Properties predicted by machine learning (not simulated directly):

compound	functional	remark	valence band offset Ev(Ca0.5Pb0.5TiO3) − Ev(AgNbO3) [eV]
CaxPb1−xTiO3 (x = 0.5)–AgNbO3 heterointerface grown on NdGaO3(001)	an ML model of a dielectric-dependent hybrid with spin–orbit coupling	this method failed a lab check	0.49